Surrogate-model predictions for known or invented materials (not simulated directly):

B6Nb2Ti (#191), (11-24) surface by ML-r²SCAN => surface energy σ 2.45 J/m²
a-Sb20Te63Se17 by ML-r2SCAN with HSE06's shift (remark: a learned potential made the glass; this method failed a lab check) => estimated optical gap E_opt from Tauc extrapolation 0.59 eV